Machine-learning estimates (not first-principles results):

AgMg2AlTe4 (I-42m, tetragonal), Si-on-Al substitution / ML-HSE06 (remark: further charges may be stable) / (0/−) acceptor level above the valence band 1.93 eV